Machine-learning estimates for known or invented materials (not simulated directly):

Na2SeO3 (sodium selenite) (P21/c) by ML-DFT (r2SCAN) => electronic polarisability 7.1 Å³ per formula unit
CrZrTaO6 (P42nm) by ML-r²SCAN+U and HSE06 => electronic polarisability 13.7 Å³ per formula unit
CuZnAl2GeAs3Se2 (C222) by ML-hybrid DFT (HSE06) => electronic polarisability 35.9 Å³ per formula unit
BaBiF5 (P212121) by ML-hybrid DFT (HSE06) => electronic polarisability 9.2 Å³ per formula unit
BaSc2(WO3)4 (P-1) by ML-DFT (r2SCAN) => electronic polarisability 35.6 Å³ per formula unit
MnAs2MoO6 (R3) by ML-r²SCAN+U and HSE06 => electronic polarisability 16.8 Å³ per formula unit
Tb3Ge2O7Cl3 (P21) by ML-hybrid DFT (HSE06) => electronic polarisability 25.9 Å³ per formula unit
Sr5(PO4)3F (P-1) by ML-DFT (r2SCAN) => electronic polarisability 26.2 Å³ per formula unit
SrYCrZrO6 (P-3m1) by ML-r²SCAN+U and HSE06 => electronic polarisability 15.7 Å³ per formula unit
Sr15Ca5Mg4Te24 (R3) by ML-r²SCAN and r²SCAN+rVV10 => electronic polarisability 85 Å³ per formula unit
Mg9Fe2As2P8 (Pmn21) by ML-hybrid DFT (HSE06) => electronic polarisability 60.7 Å³ per formula unit
Ba2Sr4As18O33 (C2) by ML-DFT (r2SCAN) => electronic polarisability 75 Å³ per formula unit
Sr3TaSb3O (Cc) by ML-r²SCAN and r²SCAN+rVV10 => electronic polarisability 41.5 Å³ per formula unit
Y6MgSi2S14 (P3) by ML-hybrid DFT (HSE06) => electronic polarisability 75 Å³ per formula unit
SrSnP4O12 (C2/c) by ML-hybrid DFT (HSE06) => electronic polarisability 22.3 Å³ per formula unit
ThCO3 (R-3c) by ML-PBEsol+U => electronic polarisability 8.4 Å³ per formula unit
La3Zn3V2SbO14 (Cm) by ML-hybrid DFT (HSE06) => electronic polarisability 37.0 Å³ per formula unit
C18H12N2O6 (P-1) by ML-r²SCAN and r²SCAN+rVV10 => electronic polarisability 20.0 Å³ per formula unit
Na5UO6 (C2/m) by ML-hybrid DFT (HSE06) => electronic polarisability 14.9 Å³ per formula unit
Ca3MoO5 (P21) by ML-hybrid DFT (HSE06) => electronic polarisability 14.9 Å³ per formula unit
UGeO5 (C2/c) by ML-hybrid DFT (HSE06) => electronic polarisability 11.8 Å³ per formula unit
C4H4AgF4Mn2FeO (Cmce) by ML-r²SCAN and r²SCAN+rVV10 => electronic polarisability 18.2 Å³ per formula unit
La3Y3Al6B4O24 (P4/mmm) by ML-hybrid DFT (HSE06) => electronic polarisability 42.8 Å³ per formula unit
K6CoS4 (P63mc) by ML-hybrid DFT (HSE06) => electronic polarisability 32.1 Å³ per formula unit